## Ge4Rh4Y3 (space group Immm, #71), (121) surface
an ML model of the study of adsorption in HSE06+D4 (starting from r2SCAN's structures) results
adsorption energy of H by HSE06+D4: -0.8 eV

## Ag (space group Fm-3m), dilute Ru solute
ML-r2SCAN results
heat of solution from its element: 2.0 eV

## Y2ZnO4 (space group Pnma)
ML-HSE06 results
energy of formation: -3.0 eV per atom

## CdGeO8Ti2Tl2 (space group P-6m2, #187)
ML-r2SCAN results
static permittivity: 37

## SmSeF (space group P63/mmc), Au on Sm's site
ML-HSE06 results
remark: further charges may be stable; 4f levels left out
transition level above valence band (0/-1): 0.6 eV

## Im-3m W(110) on I-42d CuPN2(110)
ML-r2SCAN+rVV10 with HSE06 band edges results
remark: this method failed a lab check
electron barrier: 1.8 eV

## PbZrO3/BiLu0.5Ga0.5O3 heterostructure grown on PrScO3(001)
an ML model of a dielectric-dependent hybrid + SOC results
remark: this method failed a lab check
electron barrier from the first layer into the second: 0.1 eV

## ClH6N2Tl (space group C2/c, #15), point defect V_Cl^0, under chlorine-rich conditions
ML-r2SCAN+rVV10 results
defect formation energy: 3.7 eV

## interface between ScNi and AlGaN2(10-10)
ML-r2SCAN with HSE06 band edges results
remark: this method failed a lab check
electron barrier: 1.5 eV

## Pnma Ni2Si(001)/R-3m B6O(01-12) contact
ML-r2SCAN+rVV10 with HSE06 band edges results
remark: this method failed a lab check
electron barrier: 1.3 eV

## LaB6(111) (calcium hexaboride structure) covered by W(110)
ML-r2SCAN+rVV10 results
remark: this method failed a lab check
work of separation: 3.3 J/m²

## Sc4RuGa12 (space group Im-3m)
ML-r2SCAN results
shear modulus: 51 GPa

## CoPt7 (space group R-3m, #166)
ML-r2SCAN results
energy of formation: 0.0 eV per atom

## amorphous Sn67Si29Zn4 oxide
ML-r2SCAN results
remark: a learned potential made the glass
static dielectric constant: 11

## TiGa3 on SiGe(001)
ML-r2SCAN results
interface energy: 1.1 J/m²

## Na5NbSe8W (space group P-1, #2)
ML-HSE06 results
predicted band gap: 1.5 eV

## a-In2O3-SnO2-Ga2O3-ZnO (27.6 mol% SnO2, 9.8 mol% ZnO and 8.1 mol% Ga2O3, balance In2O3)
ML-r2SCAN+rVV10 results
remark: a learned potential made the glass
formation energy: -1.8 eV/atom

## YB6(111) (calcium hexaboride structure) covered by Cu(001)
ML-r2SCAN+rVV10 results
remark: this method failed a lab check
work of separation: 2.2 J/m²

## AlB4NO6 (space group F-43m, #216), point defect V_B
ML-HSE06 results
remark: further charges may be stable
transition level above valence band (0/-1): 1.8 eV

## ScAl4Au7 (space group P-1), (011) surface
ML-r2SCAN results
surface energy: 1.0 J/m²

## BrClCsInO4W (space group Cmce, #64)
ML-r2SCAN results
mean lattice thermal conductivity with one isotope of each element at 300 K by the Boltzmann equation in r2SCAN: 0.6 W/(m K)

## InAs/Si heterostructure grown on Si(001)
ML-HSE06 + SOC results
remark: this method failed a lab check
hole barrier from the first layer into the second: 0.8 eV

## CoCuLi2O4 (space group P-1, #2)
ML-r2SCAN+U results
predicted band gap: 1.0 eV

## Ge0.46875Si0.53125/Al0.5Ga0.5As0.6875P0.3125 heterostructure grown on Si(001)
ML-HSE06 + SOC results
remark: this method failed a lab check
electron barrier from the first layer into the second: 0.1 eV